crystal	symmetry	case	functional	average LTC at 300 K excluding isotope scattering, from r2SCAN Boltzmann transport calculations [W/mK]
GeAs2Te4	P42/m	temperature: 300	ML-r2SCAN+rVV10	0.7